Wherever a method is named below, the value is a machine-learned estimate of what it would give, not a calculation or measurement. Some random noise has been added.

The estimated HSE06 functional places the pair dissociation energy (energy needed to split the neutral pair into isolated neutral defects) for the H_i defect paired with vanadium substituting for Zr at nearest-neighbour distance in ZrO2 at 1.1 eV.
Applied to Ru at an interstitial site as a nearest neighbour of the P-on-O substitution in La2O3, estimated HSE06 gives the defect-pair binding energy (all species neutral, positive for attraction) as 3.4 eV.
The entry for Br substituting for O directly beside Y at a site normally held by Sr in SrTiO3 (I4/mcm) records the estimated HSE06 binding energy (energy released when two neutral defects form a neutral pair) as 1.2 eV.
What does estimated HSE06 give for the binding energy (drop in energy from two distant neutral defects to one neutral pair) of Si occupying one La site with the O interstitial as its nearest neighbour in La2O3 (P-3m1)? 3.4 eV.
We consider one Li atom in an interstitial position in the first coordination shell of substitutional B on the Zn site in ZnO (P63mc), for which the estimated HSE06 pair binding strength (energy by which the neutral pair lies below its separate neutral constituents) is 0.6 eV.
With estimated HSE06, the defect-pair binding energy (all species neutral, positive for attraction) for the nearest-neighbour pair of Pd substituting for Al and Mn at an interstitial site in AlN (P63mc) is about 3.0 eV.
The estimated HSE06 prediction for the pair binding energy (energy of the isolated neutral defects minus that of the neutral pair) of the first-neighbour pair formed by one Cu atom in place of a host Mg atom and an extra Hf atom between lattice sites in MgO (Fm-3m) is 8.2 eV.
For reference, the estimated HSE06 binding energy for In occupying one Ga site directly beside a single Hf atom replacing Ga in β-Ga2O3 (remark: all defects neutral) is 0.95 eV.
For the Ru-on-Sr substitution adjacent to the Cu_i defect in SrTiO3 (I4/mcm), the pair binding energy (energy of the isolated neutral defects minus that of the neutral pair) expected from estimated HSE06 is 2.4 eV.
For MoS2 (P63/mmc) with Co at a site normally held by Mo sitting right next to substitutional La on the Mo site, the binding energy (separated minus paired, all defects neutral) expected from estimated HSE06 is about 0.72 eV.
For the pair binding strength (energy by which the neutral pair lies below its separate neutral constituents) of a single Al adatom with a single Pd adatom as its nearest neighbour in monolayer WSe2, estimated HSE06 yields about 2.6 eV.
[estimated HSE06] The pair binding strength (energy by which the neutral pair lies below its separate neutral constituents) for a single Cl atom replacing O and an extra Au atom between lattice sites in adjacent positions in the GeO2 (P42/mnm) lattice is 1.2 eV.
Turning to the C interstitial as a nearest neighbour of the Au_i defect in zinc-blende CdTe, the estimated HSE06 pair binding energy (energy of the isolated neutral defects minus that of the neutral pair) amounts to 1.1 eV.
Question: For a single Ta atom replacing Ti immediately neighbouring an extra Au atom between lattice sites in TiO2 (P42/mnm) (remark: all defects neutral), what is the binding energy in estimated HSE06? Answer: about 2.0 eV.
System: SnO (P4/nmm) with Na at an interstitial site sitting right next to the Zn-on-Sn substitution; functional: estimated HSE06; binding energy (cost of moving the two defects far apart, all species neutral): about 1.15 eV.
